Properties predicted by machine learning.

ML-r²SCAN run on PrIrSb in P63mc finished: Poisson's ratio = 0.358
ML-r²SCAN run on Al4 Ca1 Zn2 in R-3m, rhombohedral finished: reflectance at 550 nm = 71.6 %